Approximate values: calculated results with some random noise added.

Modelling Ge migration by the vacancy mechanism in ZrO2 (P21/c, monoclinic, on Zr's site, paired with a vacancy of Zr, charge -4) with approximate r2SCAN, one finds that the upper limit on E_mig for (1 0 0) in-plane diffusion is about 2.84 eV.
Based on approximate r2SCAN, the upper limit on E_mig for (0 0 1) in-plane diffusion for Na migration by the interstitial mechanism in InGaZnO4 (P2/m, ordered crystalline, charge +1) is estimated at about 1.24 eV.
Approximate r2SCAN predicts the upper limit of the migration energy for three-dimensional diffusion for hafnium diffusing interstitially in rhombohedral yttrium oxyfluoride (doubly positive, unpaired electrons: 2) (remark: If the spin changes on the way, to 0 unpaired electrons, the barrier in r2SCAN could be as low as 3.91 eV) to be 4.93 eV.
Modelling vacancy-mediated niobium diffusion on the zirconium sublattice in monoclinic zirconia (triply negative) with approximate r2SCAN, one finds that the upper limit of the migration energy for three-dimensional diffusion is 4.06 eV.
The approximate r2SCAN data give the upper limit of the migration energy for three-dimensional diffusion for bromine diffusing interstitially in wurtzite zinc oxide (singly positive) (remark: In r2SCAN a form with the displaced host atom further from the guest, or the host further rearranged, lies up to 0.2 eV below the lowest compact form) as about 0.1 eV.
Approximate r2SCAN upper limit of the migration energy for three-dimensional diffusion for B migration by the interstitial mechanism in GaN (P63mc, wurtzite, charge +1): 1.54 eV.
For a system consisting of zirconium diffusing interstitially in hexagonal lanthanum oxide (doubly positive, unpaired electrons: 2), the approximate r2SCAN upper limit of the migration energy for three-dimensional diffusion is about 2.99 eV.
Approximate r2SCAN predicts the upper limit of the migration energy for three-dimensional diffusion for vacancy-mediated oxygen diffusion on the nitrogen sublattice in wurtzite gallium nitride (doubly positive) (remark: The guest and the vacancy have formal charges of one sign, so they may repel, and be kept together only by the definition) to be about 4.53 eV.
For vacancy-mediated gallium diffusion on the germanium sublattice in rutile germanium dioxide (net charge -5) (remark: The guest and the vacancy have formal charges of one sign, so they may repel, and be kept together only by the definition), approximate r2SCAN gives the upper limit of the migration energy for three-dimensional diffusion as about 3.10 eV.
For a system consisting of boron diffusing interstitially in polar orthorhombic hafnium oxide (singly negative), the approximate r2SCAN upper limit on E_mig for (0 1 0) in-plane diffusion is about 1.77 eV.
In this work, the upper limit of the migration energy for three-dimensional diffusion for silver diffusing interstitially in rutile germanium dioxide (singly positive) at the approximate r2SCAN level is 1.92 eV.
For reference, the approximate r2SCAN upper limit of the migration energy for three-dimensional diffusion for vacancy-mediated indium diffusion on the lanthanum sublattice in hexagonal lanthanum oxide (triply negative) is 1.95 eV.
With the approximate r2SCAN functional, the upper limit of the migration energy for three-dimensional diffusion for Y migration by the vacancy mechanism in Sc2O3 (Ia-3, bixbyite, on Sc's site, paired with a vacancy of Sc, charge -3) works out to 3.05 eV.
Note on Br migration by the interstitial mechanism in ZrSiO4 (I41/amd, zircon-type, charge +1): upper limit of the migration energy for three-dimensional diffusion with approximate r2SCAN is about 1.2 eV.
For manganese diffusing interstitially in rhombohedral lithium tantalate (triply positive, unpaired electrons: 4), the approximate r2SCAN upper limit of the migration energy for three-dimensional diffusion is 3.09 eV.
The table lists the approximate r2SCAN upper limit on E_mig for (2 0 -1) in-plane diffusion for beryllium diffusing interstitially in θ-alumina (doubly positive) as 1.69 eV.
In the approximate r2SCAN description of molybdenum diffusing interstitially in wurtzite zinc oxide (net charge +4, unpaired electrons: 2) (remark: In r2SCAN a form with the displaced host atom further from the guest, or the host further rearranged, lies up to 0.8 eV below the lowest compact form), the upper limit of the migration energy for three-dimensional diffusion is about 1.11 eV.
Approximate r2SCAN upper limit of the migration energy for three-dimensional diffusion for C migration by the interstitial mechanism in BN (P63/mmc, hexagonal, charge 0, unpaired electrons: 2): 2.7 eV.
